Surrogate-model predictions

We ran estimated r2SCAN+rVV10 on RhSi(110) grown on AlInAs$_{2}$(100) [zincblende (110)] (remark: this method failed a lab check: work of separation) and found that its work of separation W$_{sep}$ is 1.43 J/m².
When tetragonal BaTiO$_{3}$(100) grown on Li$_{2}$Te(111) is calculated with estimated r2SCAN+rVV10, the work of separation W$_{sep}$ is 1.01 J/m².
When Co$_{2}$FeAl(100) grown on β-Co(110) is calculated with estimated r2SCAN+rVV10, the work of separation W$_{sep}$ is 3.98 J/m².
When Zr$_{5}$Te$_{4}$(110) grown on CaIn$_{2}$P$_{2}$(10$\bar{1}$2) is calculated with estimated r2SCAN+rVV10 (remark: this method failed a lab check: work of separation), the work of separation W$_{sep}$ is 0.96 J/m².
When MnGa(001) grown on ScPt$_{3}$(110) is calculated with estimated r2SCAN+rVV10, the work of separation W$_{sep}$ is 4.62 J/m².
When OsAl$_{2}$(110) grown on BaAl$_{2}$Te$_{4}$(100) is calculated with estimated r2SCAN+rVV10, the work of separation W$_{sep}$ is 1.3 J/m².
We ran estimated r2SCAN+rVV10 on BaSb$_{2}$O$_{6}$(10$\bar{1}$2) grown on cubic ZnS(110) and found that its work of separation W$_{sep}$ is 0.92 J/m².
We ran estimated r2SCAN+rVV10 on In(101) grown on PtSb(10$\bar{1}$0) and found that its work of separation W$_{sep}$ is 1.31 J/m².
When Ta(110) grown on Ti$_{3}$InN(100) is calculated with estimated r2SCAN+rVV10, the work of separation W$_{sep}$ is 4.01 J/m².
We ran estimated r2SCAN+rVV10 on FePt(100) grown on Xe(100) (remark: this method failed a lab check: work of separation) and found that its work of separation W$_{sep}$ is 0.21 J/m².
We ran estimated r2SCAN+rVV10 on P63/mmc Ti2GaC(10-10) on P-4m2 HgCdTe2(112) [zincblende (110)] (remark: this method failed a lab check: work of separation) and found that its work of separation W$_{sep}$ is 1.14 J/m².
We ran estimated r2SCAN+rVV10 on P-43m Cu3NbSe4(100) on I4mm Pb2ZrTiO6(110) [perovskite (100)] and found that its work of separation W$_{sep}$ is 0.93 J/m².
We ran estimated r2SCAN+rVV10 on Ca$_{3}$WO$_{6}$(001) grown on Ge(110) and found that its work of separation W$_{sep}$ is 0.89 J/m².
We ran estimated r2SCAN+rVV10 on TbHg(110) grown on Ba$_{2}$OTe(001) (remark: this method failed a lab check: work of separation) and found that its work of separation W$_{sep}$ is 0.66 J/m².
We ran estimated r2SCAN+rVV10 on P4mm PbTiO3(100) on R-3m RbHoSe2(11-20) and found that its work of separation W$_{sep}$ is 0.92 J/m².
When BaO(100) grown on CuInTe$_{2}$(001) is calculated with estimated r2SCAN+rVV10, the work of separation W$_{sep}$ is 0.46 J/m².
We ran estimated r2SCAN+rVV10 on Fe$_{3}$Al$_{2}$Si$_{4}$(021) grown on NbP(001) and found that its work of separation W$_{sep}$ is 4.03 J/m².
We ran estimated r2SCAN+rVV10 on ThN(100) grown on Pd$_{2}$Ge(10$\bar{1}$0) and found that its work of separation W$_{sep}$ is 2.68 J/m².
When NdPt$_{2}$(110) grown on BaAu$_{2}$P$_{4}$(001) is calculated with estimated r2SCAN+rVV10 (remark: this method failed a lab check: work of separation), the work of separation W$_{sep}$ is 2.34 J/m².
We ran estimated r2SCAN+rVV10 on Fe(110) grown on ZrGe$_{2}$(010) and found that its work of separation W$_{sep}$ is 3.64 J/m².
We ran estimated r2SCAN+rVV10 on TbMg(110) grown on Co$_{2}$Si(100) and found that its work of separation W$_{sep}$ is 3.73 J/m².
We ran estimated r2SCAN+rVV10 on LaOS(110) grown on SrMg$_{2}$Bi$_{2}$(10$\bar{1}$1) and found that its work of separation W$_{sep}$ is 0.9 J/m².
We ran estimated r2SCAN+rVV10 on Ba$_{4}$As$_{2}$O(110) grown on BiF$_{3}$(100) and found that its work of separation W$_{sep}$ is 1.27 J/m².
We ran estimated r2SCAN+rVV10 on Li(110)/MnP-structured PdSi(011) (remark: this method has passed no lab check, and failed one on pairs that react) and found that its work of separation W$_{sep}$ is 2.32 J/m².
When CoAl(110)/fluorite-structured PbF$_{2}$(110) is calculated with estimated r2SCAN+rVV10 (remark: this method failed a lab check: a work of adhesion's change between two substrates), the work of separation W$_{sep}$ is 0.88 J/m².
When MnPt(110) grown on β-Co(110) is calculated with estimated r2SCAN+rVV10, the work of separation W$_{sep}$ is 3.99 J/m².
When I4/mmm WSi2(110) on I4/mmm OsAl2(001) is calculated with estimated r2SCAN+rVV10 (remark: this method failed a lab check: work of separation), the work of separation W$_{sep}$ is 3.17 J/m².
We ran estimated r2SCAN+rVV10 on Pnma ZrGe(001) on P213 RuSi(110) (remark: this method failed a lab check: work of separation) and found that its work of separation W$_{sep}$ is 2.64 J/m².
We ran estimated r2SCAN+rVV10 on MoSi$_{2}$(101) grown on SrMg(100) and found that its work of separation W$_{sep}$ is 2.54 J/m².
We ran estimated r2SCAN+rVV10 on V$_{3}$S(101) grown on Te$_{3}$SeO$_{8}$(001) (remark: this method failed a lab check: work of separation) and found that its work of separation W$_{sep}$ is 3.13 J/m².
When MoP(10$\bar{1}$1) grown on ZrRu(100) is calculated with estimated r2SCAN+rVV10, the work of separation W$_{sep}$ is 4.14 J/m².
When NaTlO$_{2}$(10$\bar{1}$4) grown on Ca$_{4}$Sb$_{2}$O(001) is calculated with estimated r2SCAN+rVV10, the work of separation W$_{sep}$ is 0.99 J/m².